formula & theory & remark & result \\
\hline
cubic AlSb(110) covered by cubic Li(110) & ML-r²SCAN+rVV10 & this method failed a lab check & W_sep 1.42 J/m^2 \\
AgNbO3/CaTiO3 on SrTiO3(001) & an ML model of a dielectric-dependent hybrid + spin-orbit coupling & this method failed a lab check & band offset VBM(AgNbO₃) − VBM(CaTiO₃) 0.88 eV \\